# ML estimates for possibly hypothetical materials (not calculations)

Compound	Space group	System	Theory	Formation energy E_f [eV]
NaHf3Ti2Te6Se4	P-1	neutral Na vacancy, Na-rich	ML-r2SCAN+rVV10	1.86
Ca₂ZnO₃	Pnma, #62	neutral Ca vacancy defect (Vac(Ca)), Ca-rich	ML-r2SCAN	8.35
CuTiRuO₆	Cmmm, #65	neutral Ru vacancy defect (Vac(Ru)), Ru-rich	ML-r2SCAN	6.80
Ba₂Au₄GeSb₃	P4̄m2, #115	neutral Ge vacancy defect (Vac(Ge)), Ge-rich	ML-r2SCAN	0.27
filled skutterudite CaFe₄P₁₂	-	neutral Fe vacancy defect (Vac(Fe)), Fe-rich	ML-r2SCAN	2.92
SnGe13Se12S6	F-43m	neutral S vacancy, S-rich	ML-r2SCAN+rVV10	1.59
UCu₄Ge₈	I4/mmm, #139	neutral Cu vacancy defect (Vac(Cu)), Cu-rich	ML-r2SCAN	0.25
SrLaSi₃Sn₄Rh₁₀	P4/mmm, #123	neutral La vacancy defect (Vac(La)), La-rich	ML-r2SCAN	3.77